Estimates for ideal, clean interfaces

Cu₃Ge (100) grown on PtSn₂ (111)
functional: ML-r2SCAN+rVV10
ideal work of separation (W_sep): 1.49 J/m^2

P6/mmm MgB2(10-10) on P63/mmc Ta2AlC(0001)
functional: ML-r2SCAN+rVV10
ideal work of separation (W_sep): 5.54 J/m^2

Pmmn TaNi3(001) on Pnma CuSbS2(001)
functional: ML-r2SCAN+rVV10
remark: this method failed a lab check: work of separation
ideal work of separation (W_sep): 1.93 J/m^2

Pm-3m Ti3AlC(111) on R-3m La2GeI2(0001)
functional: ML-r2SCAN+rVV10
remark: this method failed a lab check: work of separation
ideal work of separation (W_sep): 0.67 J/m^2

Nb₂AlC (0001) grown on SiC₂N₄ (111)
functional: ML-r2SCAN+rVV10
remark: this method failed a lab check: work of separation
ideal work of separation (W_sep): 2.29 J/m^2

Nb₅Si₃ (110) grown on HoHg (110)
functional: ML-r2SCAN+rVV10
ideal work of separation (W_sep): 2.95 J/m^2

P6/mmm YGa2(0001) on P-3m1 CaZn2As2(0001)
functional: ML-r2SCAN+rVV10
remark: this method failed a lab check: work of separation
ideal work of separation (W_sep): 2.44 J/m^2

Ti₂N (210) grown on BaPdS₂ (110)
functional: ML-r2SCAN+rVV10
remark: this method failed a lab check: work of separation
ideal work of separation (W_sep): 2.55 J/m^2